Estimates for ideal, clean interfaces

According to estimated r²SCAN+rVV10, the half-Heusler TmNiSb(110)/tetragonal BaSrTi2O6(100) [perovskite (110)] interface has a work of separation of 1.67 J m-2.
At the estimated r²SCAN+rVV10 level, the hexagonal TiB2(10-11)/Heusler Co2FeSi(100) interface shows a work of separation of 4.38 J m-2.
At the estimated r²SCAN+rVV10 level, the orthorhombic perovskite-type CaSnO3(001)/Sr(001) interface (remark: this method failed a lab check: a work of adhesion's change between two substrates) shows a work of separation of 2.34 J m-2.
According to estimated r²SCAN+rVV10, the body-centered tetragonal In(101)/tetragonal Ba2HfS4(110) interface (remark: this method failed a lab check: work of separation) has a work of separation of 0.49 J m-2.
At the estimated r²SCAN+rVV10 level, the rock-salt TbAs(100)/hexagonal CdS(10-10) interface (remark: this method failed a lab check: work of separation) shows a work of separation of 0.7 J m-2.
According to estimated r²SCAN+rVV10, the tetragonal AgLaOS(001)/palmierite-type Ba3V2O8(0001) interface has a work of separation of 0.8 J m-2.
At the estimated r²SCAN+rVV10 level, P63/mmc Ti3AlC2(0001) on Fd-3m LaRh2(100) shows a work of separation of 4.01 J m-2.
At the estimated r²SCAN+rVV10 level, the rhombohedral B(10-11)/orthorhombic MgB4(100) interface shows a work of separation of 2.55 J m-2.
According to estimated r²SCAN+rVV10, the Y-terminated aluminium diboride-type YB2(0001)/Sr(111) interface (remark: this method has passed no lab check, and failed one on pairs that react) has a work of separation of 1.1 J m-2.
According to estimated r²SCAN+rVV10, the η′-Cu6Sn5(100)/monoclinic Nb2Se3(10-1) interface has a work of separation of 0.74 J m-2.
According to estimated r²SCAN+rVV10, the 1T-PdTe2(0001)/hexagonal GaN(10-10) interface (remark: this method failed a lab check: work of separation) has a work of separation of 0.75 J m-2.
At the estimated r²SCAN+rVV10 level, the CrB-type TaB(101)/Tl(0001) interface (remark: this method has passed no lab check, and failed one on pairs that react) shows a work of separation of 1.76 J m-2.
According to estimated r²SCAN+rVV10, R-3 ZnSnF6(01-12) on R-3 CaMgC2O6(10-11) has a work of separation of 0.64 J m-2.
At the estimated r²SCAN+rVV10 level, the bcc W(110)/wurtzite-stannite Cu2MgSiSe4(010) interface (remark: this method failed a lab check: work of separation) shows a work of separation of 1.81 J m-2.
At the estimated r²SCAN+rVV10 level, the orthorhombic Ca2Si(001)/rutile CoF2(101) interface shows a work of separation of 2.05 J m-2.
At the estimated r²SCAN+rVV10 level, Pm-3m BaMoO3(100) on P63/mmc Hf(10-11) shows a work of separation of 3.68 J m-2.
At the estimated r²SCAN+rVV10 level, the rock salt-type LiF(001)/Cu3Au(111) interface (remark: this method failed a lab check: a work of adhesion's change between two substrates) shows a work of separation of 0.38 J m-2.
At the estimated r²SCAN+rVV10 level, the cubic ZnSe(110)/tetragonal CuInS2(101) interface shows a work of separation of 0.41 J m-2.
At the estimated r²SCAN+rVV10 level, P42/mnm V8N(100) on P4/nmm LaCuOS(001) (remark: this method failed a lab check: work of separation) shows a work of separation of 2.8 J m-2.
At the estimated r²SCAN+rVV10 level, the tetragonal Zr3Te(100)/cubic MgAl2O4(100) interface (remark: this method failed a lab check: work of separation) shows a work of separation of 2.59 J m-2.
At the estimated r²SCAN+rVV10 level, P-3m1 HfSe2(0001) on P63/m Sr3GaN3(0001) shows a work of separation of 0.54 J m-2.
At the estimated r²SCAN+rVV10 level, Pm-3m NdCd(110) on P42/mnm CrO2(110) shows a work of separation of 3.35 J m-2.
According to estimated r²SCAN+rVV10, the cubic CuI(110)/rhombohedral RbNdSe2(10-14) interface has a work of separation of 0.4 J m-2.
At the estimated r²SCAN+rVV10 level, the hexagonal NdGa2(0001)/hexagonal NbSi2(0001) interface shows a work of separation of 3.02 J m-2.